These calculated values have been blurred a little, so none is exact

approximate HSE06 predicts that the C_O-Ta_Hf complex in polar orthorhombic HfO2 has a thermodynamic +3/-1 level above the valence band of 2.69 eV.
approximate HSE06 predicts that Cl occupying one O site with a single Cl atom replacing O as its nearest neighbour in α-Al2O3 has a +2/0 ionization level above the VBM of 6.58 eV.